Values estimated by a neural network (not calculations):

Calculations on amorphous Zr74B26 with ML-r²SCAN (remark: a learned potential made the glass) yield a formation energy of -0.2 eV/atom.
With ML-r2SCAN+rVV10, we obtain for non-crystalline germanium-tellurium-selenium (27 at.% Ge, 29 at.% Te and 44 at.% Se) (remark: a learned potential made the glass) a formation energy of -0.1 eV/atom.
Calculations on non-crystalline Si-Al-Mg-O (cation ratio Si:Al:Mg = 53:40:7) with ML-r2SCAN+rVV10 (remark: a learned potential made the glass) yield a formation energy of -3.0 eV/atom.
With ML-r2SCAN+rVV10, we obtain for non-crystalline Si-Zn-La-O (cation ratio Si:Zn:La = 60:26:14) (remark: a learned potential made the glass) a formation energy of -2.8 eV/atom.
Calculations on non-crystalline Al-Si-Mg-O (cation ratio Al:Si:Mg = 66:19:15) with ML-r2SCAN+rVV10 (remark: a learned potential made the glass) yield a formation energy of -3.1 eV/atom.
Calculations on non-crystalline tantalum-silicon-tellurium-selenium (49 at.% Ta, 4 at.% Si, 17 at.% Te and 30 at.% Se) with ML-r2SCAN+rVV10 (remark: a learned potential made the glass) yield a formation energy of -0.4 eV/atom.
Calculations on amorphous Hf70Al30 oxynitride with 82% N with ML-r2SCAN+rVV10 (remark: a learned potential made the glass) yield a formation energy of -2.0 eV/atom.
Calculations on amorphous Fe47B41Si12 with ML-r²SCAN (remark: a learned potential made the glass) yield a formation energy of 0.0 eV/atom.
Calculations on amorphous Sb17Ta83 with ML-r2SCAN+rVV10 (remark: a learned potential made the glass) yield a formation energy of 0.1 eV/atom.
With ML-r2SCAN+rVV10, we obtain for non-crystalline silicon-tellurium-sulfur (9 at.% Si, 7 at.% Te and 84 at.% S) (remark: a learned potential made the glass) a formation energy of -0.1 eV/atom.
With ML-r2SCAN+rVV10, we obtain for non-crystalline gallium-indium-selenium (30 at.% Ga, 24 at.% In and 46 at.% Se) (remark: a learned potential made the glass) a formation energy of -0.5 eV/atom.
With ML-r²SCAN, we obtain for amorphous iron-scandium-silicon (72 at.% Fe, 20 at.% Sc and 8 at.% Si) (remark: a learned potential made the glass) a formation energy of 0.0 eV/atom.
Calculations on non-crystalline B-Zn-Na-O (cation ratio B:Zn:Na = 50:27:23) with ML-r2SCAN+rVV10 (remark: a learned potential made the glass) yield a formation energy of -2.2 eV/atom.
Calculations on non-crystalline Ba-Si-O (cation ratio Ba:Si = 64:36) with ML-r2SCAN+rVV10 (remark: a learned potential made the glass) yield a formation energy of -3.2 eV/atom.
With ML-r2SCAN+rVV10, we obtain for non-crystalline Hf-Ba-Mg-Si-O (cation ratio Hf:Ba:Mg:Si = 66:22:7:5) (remark: a learned potential made the glass) a formation energy of -3.6 eV/atom.
With ML-r2SCAN+rVV10, we obtain for amorphous Al58Sc42 oxide (remark: a learned potential made the glass) a formation energy of -3.5 eV/atom.
Calculations on amorphous iron-cobalt-tungsten-boron (59 at.% Fe, 17 at.% Co, 4 at.% W and 20 at.% B) with ML-r²SCAN (remark: a learned potential made the glass) yield a formation energy of 0.0 eV/atom.
With ML-r2SCAN+rVV10, we obtain for non-crystalline germanium-tellurium-selenium (35 at.% Ge, 57 at.% Te and 8 at.% Se) (remark: a learned potential made the glass) a formation energy of 0.0 eV/atom.
With ML-r2SCAN+rVV10, we obtain for amorphous Ni43Ti23Al22B12 oxide (remark: a learned potential made the glass) a formation energy of -2.6 eV/atom.
With ML-r2SCAN+rVV10, we obtain for non-crystalline indium-germanium-selenium (15 at.% In, 23 at.% Ge and 62 at.% Se) (remark: a learned potential made the glass) a formation energy of -0.3 eV/atom.
Calculations on amorphous Sn87Zn13 oxide with ML-r2SCAN+rVV10 (remark: a learned potential made the glass) yield a formation energy of -1.7 eV/atom.
With ML-r2SCAN+rVV10, we obtain for amorphous La58Ni42 oxynitride with 50% N (remark: a learned potential made the glass) a formation energy of -2.0 eV/atom.
Calculations on non-crystalline Si-Te-Ta-O (cation ratio Si:Te:Ta = 67:25:8) with ML-r2SCAN+rVV10 (remark: a learned potential made the glass) yield a formation energy of -2.5 eV/atom.
With ML-r2SCAN+rVV10, we obtain for non-crystalline C:H (14 at.% H, mass density 2.478 g cm⁻³) (remark: a learned potential made the glass) a formation energy of 0.5 eV/atom.
With ML-r2SCAN+rVV10, we obtain for non-crystalline Mg-Si-O (cation ratio Mg:Si = 55:45) (remark: a learned potential made the glass) a formation energy of -3.0 eV/atom.
With ML-r2SCAN+rVV10, we obtain for non-crystalline silicon-arsenic-antimony-tellurium (21 at.% Si, 21 at.% As, 51 at.% Sb and 7 at.% Te) (remark: a learned potential made the glass) a formation energy of 0.1 eV/atom.
Calculations on amorphous Si65Zn35 oxynitride with 40% N with ML-r2SCAN+rVV10 (remark: a learned potential made the glass) yield a formation energy of -1.8 eV/atom.
Calculations on amorphous Al63B31Co6 with ML-r²SCAN (remark: a learned potential made the glass) yield a formation energy of 0.0 eV/atom.
With ML-r2SCAN+rVV10, we obtain for non-crystalline Nb-Si-Bi-O (cation ratio Nb:Si:Bi = 68:21:11) (remark: a learned potential made the glass) a formation energy of -2.7 eV/atom.
Calculations on non-crystalline Si-Ge-K-B-O (cation ratio Si:Ge:K:B = 35:26:24:15) with ML-r2SCAN+rVV10 (remark: a learned potential made the glass) yield a formation energy of -2.4 eV/atom.
Calculations on amorphous Co70B25Ta5 with ML-r²SCAN (remark: a learned potential made the glass) yield a formation energy of 0.0 eV/atom.
With ML-r2SCAN+rVV10, we obtain for non-crystalline Zr-La-Ti-O (cation ratio Zr:La:Ti = 74:15:11) (remark: a learned potential made the glass) a formation energy of -3.7 eV/atom.